Surrogate-model predictions

Calculations on Pm-3m ZrRu(111) on I4/mcm Cr5B3(001) with surrogate r2SCAN+rVV10 yield a work of separation of 4.86 J/m2.
With surrogate r2SCAN+rVV10, we obtain for a film of tetragonal Ba2SnO4(001) on rhombohedral Ba2PCl(10-14) a work of separation of 0.57 J/m2.
With surrogate r2SCAN+rVV10, we obtain for a film of tetragonal RuO2(101) on orthorhombic PdGe(101) a work of separation of 1.78 J/m2.
Calculations on Pm-3m SrHg(100) on Fm-3m Rh(111) with surrogate r2SCAN+rVV10 yield a work of separation of 2.8 J/m2.
Calculations on Pm-3m TiRu(100) on Im-3m Ir3Ge7(100) with surrogate r2SCAN+rVV10 yield a work of separation of 4.09 J/m2.
With surrogate r2SCAN+rVV10, we obtain for a film of orthorhombic Y3Ge5(001) on hexagonal WC(10-10) a work of separation of 2.85 J/m2.
With surrogate r2SCAN+rVV10, we obtain for a film of rhombohedral CsGeI3(11-20) on cubic NaBr(100) a work of separation of 0.17 J/m2.
Calculations on a film of hexagonal NbSi2(10-10) on orthorhombic BiInO3(100) with surrogate r2SCAN+rVV10 (remark: this method failed a lab check: work of separation) yield a work of separation of 2.17 J/m2.
With surrogate r2SCAN+rVV10, we obtain for a film of cubic BaMoO3(100) on TiSi2(010) [Cmcm] a work of separation of 2.9 J/m2.
With surrogate r2SCAN+rVV10, we obtain for Ir(001) on TaN(001) (rock salt structure) (remark: this method has passed no lab check, and failed one on pairs that react) a work of separation of 4.94 J/m2.
Calculations on a film of cubic Co(110) on rhombohedral RbHoSe2(10-14) with surrogate r2SCAN+rVV10 (remark: this method failed a lab check: work of separation) yield a work of separation of 1.38 J/m2.
With surrogate r2SCAN+rVV10, we obtain for Fm-3m Th(111) on C2/m Nb2Se(100) a work of separation of 2.31 J/m2.
Calculations on a film of tetragonal TaRu(111) on tetragonal InGaAs2(001) [zincblende (100)] with surrogate r2SCAN+rVV10 (remark: this method failed a lab check: work of separation) yield a work of separation of 2.96 J/m2.
Calculations on a film of hexagonal MnSb(10-11) on cubic KH(100) with surrogate r2SCAN+rVV10 (remark: this method failed a lab check: work of separation) yield a work of separation of 0.67 J/m2.
Calculations on SrMoO4(001) with a Na(110) overlayer with surrogate r2SCAN+rVV10 (remark: this method failed a lab check: a work of adhesion's change between two substrates) yield a work of separation of 0.51 J/m2.
Calculations on a film of cubic PrB6(111) on trigonal SnS2(0001) with surrogate r2SCAN+rVV10 (remark: this method failed a lab check: work of separation) yield a work of separation of 0.52 J/m2.
With surrogate r2SCAN+rVV10, we obtain for a film of orthorhombic PbBr2(101) on cubic InSb(110) a work of separation of 0.46 J/m2.
Calculations on a film of cubic LaPd3(111) on tetragonal Ta5Ge3(110) with surrogate r2SCAN+rVV10 yield a work of separation of 3.14 J/m2.
Calculations on a film of cubic Al(110) on orthorhombic LaLuO3(100) with surrogate r2SCAN+rVV10 (remark: this method failed a lab check: work of separation) yield a work of separation of 1.67 J/m2.
With surrogate r2SCAN+rVV10, we obtain for a film of cubic GaSb(100) on orthorhombic GeS(100) a work of separation of 0.39 J/m2.
Calculations on a film of hexagonal Re(0001) on tetragonal NbP(001) with surrogate r2SCAN+rVV10 yield a work of separation of 4.78 J/m2.
With surrogate r2SCAN+rVV10, we obtain for a film of tetragonal Zr2Ni(211) on tetragonal TbVO4(110) (remark: this method failed a lab check: work of separation) a work of separation of 2.6 J/m2.
With surrogate r2SCAN+rVV10, we obtain for a film of hexagonal Hf(10-10) on W(110) [Im-3m] a work of separation of 5.17 J/m2.
With surrogate r2SCAN+rVV10, we obtain for a film of cubic Nb(110) on cubic YZn(100) a work of separation of 3.12 J/m2.